AsLa₂Ni₄Sn₃ (P4mm)
functional: ML-r2SCAN
interband ε2 (1 eV): 17.5

Zr3Al2Zn (Fd-3m)
functional: ML-r2SCAN
interband ε2 (1 eV): 42.4